Surrogate-model predictions

LaPt$_{2}$ (111) on HfRu (100) by estimated r2SCAN+rVV10 → work of separation (WoS) 3.45 J m⁻²
ThOTe (001) on Cu$_{2}$CdGeSe$_{4}$ (001) by estimated r2SCAN+rVV10 → work of separation (WoS) 0.51 J m⁻²
Pd$_{20}$Te$_{7}$ (11$\bar{2}$0) on Ca (111) by estimated r2SCAN+rVV10 → work of separation (WoS) 2.58 J m⁻²
CuAu$_{3}$ (111) on WC (11$\bar{2}$0) by estimated r2SCAN+rVV10 → work of separation (WoS) 3.32 J m⁻²
Cmcm CaTi2O4(001) on Immm LiC(101) by estimated r2SCAN+rVV10 (remark: this method failed a lab check: work of separation) → work of separation (WoS) 1.18 J m⁻²
Bi$_{2}$MgO$_{6}$ (100) on CsPbF$_{3}$ (100) by estimated r2SCAN+rVV10 → work of separation (WoS) 0.62 J m⁻²
I4/m Ti4O5(100) on Pnnm PtGe2(101) by estimated r2SCAN+rVV10 → work of separation (WoS) 2.32 J m⁻²
CaZn$_{2}$P$_{2}$ (0001) on rhombohedral MoS$_{2}$ (0001) by estimated r2SCAN+rVV10 → work of separation (WoS) 0.35 J m⁻²